Surrogate-model predictions for real and hypothetical materials (not first-principles results)

monolayer antimonene on CoSi2(111)
functional: ML-r²SCAN+rVV10
unrelaxed work of separation: 0.79 J/m²

NiAl(110) on La2SiO5(−101) (X1 oxyorthosilicate structure)
functional: ML-r²SCAN+rVV10 with HSE06 band edges
electron barrier: 2.58 eV

CaZrV2O8 (Pc)
functional: ML-HSE06 hybrid DFT
electronic permittivity: 3.93

Sr2SiS4 (P21/m)
functional: ML-r2SCAN meta-GGA
shear modulus: 18.2 GPa

Rh(100) contact to 1L PtTe₂
functional: ML-r²SCAN+rVV10 with HSE06 band edges
remark: this method failed a lab check
electron barrier: 1.02 eV

Ge₃Li₄Pt₄Sc₄Si (F-43m)
functional: ML-r2SCAN meta-GGA
mean electron mass: 0.99 m_e

KLi3WO5 (I4/m)
functional: ML-r2SCAN meta-GGA
hole mass: 4.2 m_e

NaNp₅S₈ (I-4)
functional: ML-r2SCAN meta-GGA
energy of formation: -2.07 eV/atom

I41/amd TaBO4(110) on Pbam PbZrO3(001)
functional: ML-r²SCAN+rVV10 with HSE06 band edges
valence offset (film less substrate): -1.34 eV

AgCd₂GaS₄ (Pmn2₁), neutral missing S atom, S-rich
functional: ML-r2SCAN meta-GGA
defect formation energy: 2.64 eV

FH₂O₂Y (P2₁/m), (013) surface, from the bulk band edges
functional: ML-HSE06 hybrid DFT
ionization energy: 7.37 eV

KSbO3/Y0.5Bi0.5Al0.25Lu0.75O3 on SrTiO3(001)
functional: an ML model of a dielectric-dependent hybrid + spin-orbit coupling
remark: this method failed a lab check
hole barrier from the first layer into the second: -1.68 eV